None of the values below was calculated or measured; each is a machine-learned estimate of what the named method would yield. Some random noise has been added.

The dopant segregation energy (best interface site relative to the semiconductor interior, negative if the interface is preferred) for Te occupying one Si site where HfGe meets silicon(111) (remark: an idealized interface), according to ML-r²SCAN, is -1.6 eV.
The segregation energy (final minus initial energy as the dopant leaves the semiconductor interior for the best interface site) that ML-r²SCAN assigns to the scandium/germanium(100) heterointerface hosting As on a host lattice site (remark: an idealized interface) is about -0.9 eV.
Note on interstitial Au at the boundary between SiGe(100) and a film of titanium monosilicide (remark: an idealized interface): segregation energy (dopant energy at the best interface site minus that inside the semiconductor) with ML-r²SCAN is about -3.3 eV.
We consider a Ca_Ge-W_Ge pair in diamond-cubic Ge, for which the ML-HSE binding energy (positive if they attract) (between neutral defects) is about 2.2 eV.
If you need the dopant segregation energy (positive if the dopant prefers the semiconductor interior to every interface site) for one S atom in an interstitial position at the buried interface of gadolinium disilicide-covered germanium(111) (remark: an idealized interface), ML-r²SCAN gives about -4.3 eV.
Modelling Ni on Ge's site next to interstitial W in zinc-blende SiGe (F-43m, an ordered alloy) with ML-HSE, one finds that the Eb (neutral defects, isolated defects minus complex) is 1.8 eV.
For the Cu–Nb complex (Cu_{i}–Nb_{i}) in 2H-WS2 (P6_3/mmc), ML-HSE gives the pairing energy (energy released on pairing) for neutral pair from neutral constituents as 1.6 eV.
For Al₃Sc(111) bonded to titanium disilicide (001) (C49 type) with 1.1e15 B atoms per square centimetre in between (remark: this method has passed no lab check, and failed one on pairs that react), the work of adhesion (energy per area to part the interface into relaxed surfaces, leaving the impurity where the energy is lower) expected from ML-r2SCAN+rVV10 is 2.4 J m⁻².
The ML-r2SCAN+rVV10 functional places the separation energy per unit area (after relaxation, impurity kept on the side that minimizes the energy) for a layer of tungsten(110) on a substrate of B-type pentoxide-type niobium pentoxide (111) with an amount of H equivalent to 1/4 ML sandwiched between them (remark: this method failed a lab check: a work of adhesion's change between two substrates) at 1.7 J m⁻².
